Machine-learning estimates, not calculations

Q: What does ML-estimated r2SCAN+rVV10 give for Pmc21 AlGaN2(010) [wurtzite (10-10)] on P2/c ScNbO4(010)?
A: The work of separation is 1.74 J/m2.

Q: What does ML-estimated r2SCAN+rVV10 give for cubic MgPd(100)/W(111) (Im-3m)?
A: The work of separation is 4.04 J/m2.

Q: What does ML-estimated r2SCAN+rVV10 give for orthorhombic ZrSi(001)/tetragonal NbIr(100)?
A: The work of separation is 4.15 J/m2.

Q: What does ML-estimated r2SCAN+rVV10 give for orthorhombic BaPd(111)/cubic Si(100) (remark: this method failed a lab check: work of separation)?
A: The work of separation is 2.05 J/m2.

Task: estimate the ML-estimated r2SCAN+rVV10 result for cubic NbIr3(100)/orthorhombic CsPbBr3(010) (remark: this method failed a lab check: work of separation).
Answer: work of separation 1.65 J/m2

Task: estimate the ML-estimated r2SCAN+rVV10 result for cubic AlP(110)/tetragonal CuAlS2(101).
Answer: work of separation 0.73 J/m2

Task: estimate the ML-estimated r2SCAN+rVV10 result for tetragonal CuGaSe2(110)/tetragonal Pb2ZrTiO6(100) [perovskite (110)].
Answer: work of separation 0.83 J/m2

Q: What does ML-estimated r2SCAN+rVV10 give for tetragonal TiAl(101)/cubic Nb3Pt(110)?
A: The work of separation is 4.33 J/m2.

Task: estimate the ML-estimated r2SCAN+rVV10 result for cubic Ni3Si(100)/orthorhombic TiGe2(010).
Answer: work of separation 3.9 J/m2

Task: estimate the ML-estimated r2SCAN+rVV10 result for Fm-3m TiC(100) on P-3m1 SrMg2Bi2(10-11) (remark: this method failed a lab check: work of separation).
Answer: work of separation 0.84 J/m2

Task: estimate the ML-estimated r2SCAN+rVV10 result for monoclinic TaON(100)/tetragonal CaZnF4(001).
Answer: work of separation 2.16 J/m2

Q: What does ML-estimated r2SCAN+rVV10 give for P4/mmm NbRu(111) on Cmcm CsCuO(110) (remark: this method failed a lab check: work of separation)?
A: The work of separation is 0.64 J/m2.

Task: estimate the ML-estimated r2SCAN+rVV10 result for Nb(110) deposited on CoO-terminated PtCoO2(01−11) (remark: this method has passed no lab check, and failed one on pairs that react).
Answer: work of separation 4.03 J/m2

Q: What does ML-estimated r2SCAN+rVV10 give for I4/mcm Cr5B3(112) on Fm-3m TaC(100)?
A: The work of separation is 3.75 J/m2.

Q: What does ML-estimated r2SCAN+rVV10 give for rhombohedral KLuS2(10-14)/rhombohedral BiI3(01-12)?
A: The work of separation is 0.48 J/m2.

Task: estimate the ML-estimated r2SCAN+rVV10 result for monoclinic Pd5B2(100)/cubic K2Te(111) (remark: this method failed a lab check: work of separation).
Answer: work of separation 0.93 J/m2

Task: estimate the ML-estimated r2SCAN+rVV10 result for Pnma Cr3C2(101) on Fdd2 PdF4(110) (remark: this method failed a lab check: work of separation).
Answer: work of separation 4.05 J/m2

Task: estimate the ML-estimated r2SCAN+rVV10 result for cubic Ta(111)/cubic ThO2(111) (remark: this method failed a lab check: work of separation).
Answer: work of separation 1.88 J/m2

Task: estimate the ML-estimated r2SCAN+rVV10 result for tetragonal LaSF(001)/rhombohedral RbTmS2(0001).
Answer: work of separation 0.22 J/m2

Task: estimate the ML-estimated r2SCAN+rVV10 result for I4/mmm TiAl3(101) on I4/mmm NbGa3(001).
Answer: work of separation 3.1 J/m2

Q: What does ML-estimated r2SCAN+rVV10 give for Li(110) on Y2Si2O7(111) (thortveitite structure) (remark: this method failed a lab check: a work of adhesion's change between two substrates)?
A: The work of separation is 1.28 J/m2.

Task: estimate the ML-estimated r2SCAN+rVV10 result for hexagonal NiSb(0001)/cubic TiRu(110).
Answer: work of separation 3.98 J/m2

Task: estimate the ML-estimated r2SCAN+rVV10 result for P21/c Bi2O3(10-1) on I4/mmm Sr2ZnN2(001).
Answer: work of separation 0.79 J/m2

Task: estimate the ML-estimated r2SCAN+rVV10 result for orthorhombic ZrSi(111)/orthorhombic PtO2(010) (remark: this method failed a lab check: work of separation).
Answer: work of separation 4.09 J/m2